{"compound": "O3P2", "space_group": "P21/c", "method": "ML-r2SCAN+D4", "static dielectric constant": 5.43}
{"compound": "Rb4TlZr7Ti4Ta7O42", "space_group": "P1", "method": "ML-r2SCANh", "static dielectric constant": 16.0}
{"compound": "AuCl2Cs2I7Pb2", "space_group": "P21/c", "method": "ML-r2SCAN", "static dielectric constant": 17.6}
{"compound": "ClCo4K7O28P8", "space_group": "P-1", "method": "ML-r2SCAN", "static dielectric constant": 7.0}
{"compound": "B4BaO7", "space_group": "Pmn21", "method": "ML-r2SCAN", "static dielectric constant": 9.2}
{"compound": "CaCdCs2I6", "space_group": "P-3m1", "method": "ML-r2SCAN and r2SCAN+rVV10", "static dielectric constant": 7.8}
{"compound": "Y2CdO4", "space_group": "Fd-3m", "method": "ML-r2SCANh", "static dielectric constant": 12.8}
{"compound": "Ag7HgSnNb7O24", "space_group": "R3", "method": "ML-r2SCANh", "static dielectric constant": 58.5}
{"compound": "TlSbO3", "space_group": "R-3", "method": "ML-r2SCAN and r2SCAN+rVV10", "static dielectric constant": 11.0}
{"compound": "BGaN2", "space_group": "I-42d", "method": "ML-r2SCAN", "static dielectric constant": 10.3}
{"compound": "BCl2", "space_group": "P63/m", "method": "ML-r2SCAN+rVV10 and HSE06", "static dielectric constant": 3.62}
{"compound": "F6Ni4O", "space_group": "P-1", "method": "ML-r2SCAN+U and HSE06", "static dielectric constant": 5.77}
{"compound": "Rb3Zn2Cl9", "space_group": "P63/mmc", "method": "ML-r2SCAN+U+rVV10 and HSE06", "static dielectric constant": 7.5}
{"compound": "As2BaNi2O8", "space_group": "R-3", "method": "ML-r2SCAN+U and HSE06", "static dielectric constant": 10.1}
{"compound": "Co2O7Sc2", "space_group": "I41/amd", "method": "ML-r2SCAN+U and HSE06", "static dielectric constant": 22.7}
{"compound": "Ca2MgO3", "space_group": "Immm", "method": "ML-r2SCAN", "static dielectric constant": 18.7}